# Values estimated by a neural network

| Formula | Symmetry | Method | Highest transverse thin-film piezoelectric coefficient e31,f [C/m2] |
|---|---|---|---|
| Ca2Mg2GeSi | P4mm | ML-r2SCAN meta-GGA | 0.042 |
| InHfSbO6 | P312 | ML-r2SCAN+U and HSE06 | 0.171 |
| BaSnTeO6 | P312 | ML-r2SCAN meta-GGA | 0.256 |
| Er2Ag2O2TeS | P4mm | ML-r2SCAN meta-GGA | 0.257 |
| NaIn7Cu3Si7Ag7S30 | Pm | ML-r2SCAN+rVV10 and r2SCAN | 0.342 |
| BaCa3Mn4O12 | P-6m2 | ML-r2SCAN+U and HSE06 | 0.251 |
| Ag2SnSe2S | Cmc21 | ML-r2SCAN+rVV10 and r2SCAN | 0.323 |
| ErZrO3 | C2 | ML-r2SCAN meta-GGA | 0.59 |
| Mg2Sn2AsP3 | C2 | ML-r2SCAN+rVV10 and r2SCAN | 0.141 |
| TiNiSn | F-43m | ML-r2SCAN meta-GGA | 0.72 |
| LaLuNb2O8 | I-4m2 | ML-r2SCAN meta-GGA | 0.140 |
| Ca5Li2Am2O12 | C2 | ML-r2SCAN+U and HSE06 | 0.37 |
| Na3Lu3(BO3)4 | P63mc | ML-r2SCAN meta-GGA | 0.37 |
| Gd5Se2S12 | P1 | ML-r2SCAN+U and HSE06 | 0.46 |
| Sn2O3(TeO4) | Pmn21 | ML-r2SCAN+rVV10 and r2SCAN | 0.47 |
| ZnAlON | Pca21 | ML-r2SCAN meta-GGA | 0.99 |
| Ce6Mn2CoBr30 | Cm | ML-r2SCAN+U+rVV10 and HSE06 | 0.072 |
| Cu2BeGeO4 | I-42m | ML-r2SCAN meta-GGA | 0.345 |
| CoHf2Cl10 | Cc | ML-r2SCAN+U+rVV10 and HSE06 | 0.0314 |
| YTlSeTe | P-6m2 | ML-r2SCAN+rVV10 and r2SCAN | 0.144 |
| CdAlSiAs3 | P21 | ML-r2SCAN+rVV10 and r2SCAN | 0.128 |
| Li2ScIO6 | R3 | ML-r2SCAN meta-GGA | 0.47 |
| ZnScGaTeSe3 | P1 | ML-r2SCAN+rVV10 and r2SCAN | 0.202 |
| PMo2O8 | Cm | ML-r2SCAN+U and HSE06 | 0.83 |
| Sc9AlGeSbIr3S19 | P3m1 | ML-r2SCAN+rVV10 and r2SCAN | 0.45 |
| Mg4Bi6O13 | Amm2 | ML-r2SCAN meta-GGA | 1.04 |
| Sr2ScGaS5 | Cmc21 | ML-r2SCAN meta-GGA | 0.210 |
| K4Na2Pd3Se4S2 | Cmc21 | ML-r2SCAN meta-GGA | 0.094 |
| YRuSbO6 | P312 | ML-r2SCAN+U and HSE06 | 0.350 |
| AgScSiSe4 | I-4 | ML-r2SCAN+rVV10 and r2SCAN | 0.264 |
| MnAl2SeSO3 | P1 | ML-r2SCAN+rVV10 and PBEsol+U | 0.45 |
| La3MgBiS7 | P63 | ML-r2SCAN meta-GGA | 0.87 |